## Cs4Mg3NiH12 (C2221)
ML-r2SCAN meta-GGA results
electron mass parallel to the c-axis: 1.23 m_e